Learned estimates of DFT results (not simulated directly).

At the ML-r²SCAN level, Ag1 As4 Y5 [No. 12] shows an absorptive part of the interband relative permittivity at 2 eV of 8.4.
At the ML-r²SCAN level, ZrPS [P4/nmm] shows an absorptive part of the interband relative permittivity at 2 eV of 12.0.
At the ML-r²SCAN level, Mg3Rh4Sn [P4/mmm] shows an absorptive part of the interband relative permittivity at 2 eV of 16.9.
At the ML-r²SCAN level, Hf3 N2 Sc1 Te2 [No. 156] shows an absorptive part of the interband relative permittivity at 2 eV of 14.5.
According to ML-r²SCAN, As1 C2 Hf4 Zn1 [No. 65] has an absorptive part of the interband relative permittivity at 2 eV of 13.3.
At the ML-r²SCAN level, Nd2 P5 [No. 62] shows an absorptive part of the interband relative permittivity at 2 eV of 8.6.
According to ML-r²SCAN, Ir3 La3 Zn8 [No. 71] has an absorptive part of the interband relative permittivity at 2 eV of 18.5.
At the ML-r²SCAN level, La2Rh3Ge5 [Ibam] shows an absorptive part of the interband relative permittivity at 2 eV of 14.5.
At the ML-r²SCAN level, Cu1 Ge1 Si1 Zr2 [No. 4] shows an absorptive part of the interband relative permittivity at 2 eV of 19.0.
At the ML-r²SCAN level, Y2Mg2In3P2Pt8 [R-3m] shows an absorptive part of the interband relative permittivity at 2 eV of 15.4.
According to ML-r²SCAN, Fe10 La2 Ni1 [No. 55] has an absorptive part of the interband relative permittivity at 2 eV of 21.3.
At the ML-r²SCAN level, Al1 Ir1 Ru1 Sc1 [No. 47] shows an absorptive part of the interband relative permittivity at 2 eV of 12.7.